Estimates for ideal, clean interfaces

| Crystal | Method | Work of separation (WoS) [J/m²] |
|---|---|---|
| neodymium monosulfide (100) deposited on titanium carbide (100) | ML-estimated r²SCAN+rVV10 | 1.26 |
| cubic lanthanum (111) deposited on PrCd (111) | ML-estimated r²SCAN+rVV10 | 1.76 |